Fe9Co3Au4 (C2/m, no. 12) by ML-r²SCAN => mean sound speed 2.46 km/s
KPaF6 (R-3, no. 148) by ML-r2SCAN with spin–orbit coupling => r2SCAN gap with the coupling 4.58 eV